{"compound": "ScMn2Ga5", "space_group": "P4/mmm", "method": "ML-DFT-r2SCAN", "mean interband ε2 from 800 to 2500 nm": 38.8}
{"compound": "Sc2B2Si", "space_group": "No. 59", "method": "ML-DFT-r2SCAN", "mean interband ε2 from 800 to 2500 nm": 24.4}
{"compound": "Nb3InSn6S9", "space_group": "Cmcm", "method": "ML-r²SCAN+rVV10", "mean interband ε2 from 800 to 2500 nm": 16.3}
{"compound": "Y2Zn2Sn3", "space_group": "No. 63", "method": "ML-DFT-r2SCAN", "mean interband ε2 from 800 to 2500 nm": 41.3}
{"compound": "MgHf3Zr2N6", "space_group": "No. 12", "method": "ML-DFT-r2SCAN", "mean interband ε2 from 800 to 2500 nm": 33.8}
{"compound": "La2Fe3NiMoAu", "space_group": "No. 38", "method": "ML-DFT-r2SCAN", "mean interband ε2 from 800 to 2500 nm": 46.1}
{"compound": "YNi3Zn2", "space_group": "P6/mmm", "method": "ML-DFT-r2SCAN", "mean interband ε2 from 800 to 2500 nm": 42.0}
{"compound": "Ni2Ca2Si3", "space_group": "No. 63", "method": "ML-DFT-r2SCAN", "mean interband ε2 from 800 to 2500 nm": 21.9}
{"compound": "In3Co4Sn8Bi21Pd28", "space_group": "No. 44", "method": "ML-DFT-r2SCAN", "mean interband ε2 from 800 to 2500 nm": 51.4}
{"compound": "Mn2RhGe", "space_group": "F-43m", "method": "ML-DFT-r2SCAN", "mean interband ε2 from 800 to 2500 nm": 24.0}
{"compound": "Sc2Ge5", "space_group": "No. 74", "method": "ML-DFT-r2SCAN", "mean interband ε2 from 800 to 2500 nm": 50.2}
{"compound": "LaPt5Si2", "space_group": "No. 71", "method": "ML-DFT-r2SCAN", "mean interband ε2 from 800 to 2500 nm": 36.2}